{"compound": "TaV2Ga2", "space_group": "C2/m", "method": "ML-DFT (r2SCAN)", "estimated E_gap [eV]": 0.0}
{"compound": "Sc5Ir4As10", "space_group": "P4/mbm, no. 127", "method": "ML-DFT (r2SCAN)", "estimated E_gap [eV]": 0.0}
{"compound": "Ba2LaYPd4", "space_group": "P2/c, no. 13", "method": "ML-DFT (r2SCAN)", "estimated E_gap [eV]": 0.0}
{"compound": "Sc7SO4Ti4", "space_group": "I4/mmm, no. 139", "method": "ML-DFT (r2SCAN)", "estimated E_gap [eV]": 0.0}
{"compound": "RuICl6", "space_group": "C2/m, no. 12", "method": "ML-r²SCAN+rVV10", "estimated E_gap [eV]": 0.6}
{"compound": "CdSn7HgRuO18", "space_group": "P-1, no. 2", "method": "ML-DFT (r2SCAN)", "estimated E_gap [eV]": 0.3}
{"compound": "Nb4AuZnN2", "space_group": "P-6m2", "method": "ML-DFT (r2SCAN)", "estimated E_gap [eV]": 0.0}
{"compound": "NdCoO3", "space_group": "P-1", "method": "ML-r²SCAN+U+rVV10", "remark": "4f levels left out", "estimated E_gap [eV]": 1.3}
{"compound": "Li2Cr3CuBi3", "space_group": "C2", "method": "ML-r²SCAN+rVV10", "estimated E_gap [eV]": 0.0}
{"compound": "Sc2ZnGa3", "space_group": "P6_3/mmc, no. 194", "method": "ML-DFT (r2SCAN)", "estimated E_gap [eV]": 0.0}
{"compound": "PbC20N2F28", "space_group": "P-1", "method": "ML-r²SCAN+rVV10", "estimated E_gap [eV]": 4.1}
{"compound": "CaLa5In3", "space_group": "P-62m, no. 189", "method": "ML-DFT (r2SCAN)", "estimated E_gap [eV]": 0.0}